crystal & space group & case & theory & remark & result \\
\hline
Sr$_4$Hf$_3$SiO$_{12}$ & P$\bar{1}$, No. 2 & - & ML-r²SCAN & - & predicted band gap 4.8 eV \\
PbS & Fm$\bar{3}$m, No. 225 & lithium-on-lead substitution (Li$_\text{Pb}$), growth conditions giving the lowest defect formation energy & ML-r²SCAN+rVV10 with HSE06 band edges & further charges may be stable & formation energy with Fermi level in mid gap -0.2 eV \\